Surrogate-model predictions

Compound	Symmetry	System	Functional	Remark	Result
silicon-I	-	complex of the Si self-interstitial and a substitutional N impurity (Si_i–N_Si)	ML-predicted HSE06	shallow levels aren't counted	charge-state transition level (+1/-1) referenced to the VBM 0.66 eV
w-aluminum nitride	-	complex of a W-for-Al substitution and an As-for-N substitution (W_Al–As_N)	ML-HSE06	shallow levels aren't counted	charge-state transition level (+3/+2) referenced to the VBM 1.6 eV
ordered Hf0.5Zr0.5O2	Pc, monoclinic	complex of a C interstitial and a W-for-Hf substitution (C_i–W_Hf), ordered mixed crystal	surrogate HSE06	shallow levels aren't counted	acceptor ionization energy (0/-1) 3.76 eV
β-gallium(III) oxide	C2/m, monoclinic	complex of a Te-for-O substitution and a S-for-O substitution (Te_O–S_O)	estimated HSE06	shallow levels aren't counted	charge-state transition level (+4/+2) referenced to the VBM 1.12 eV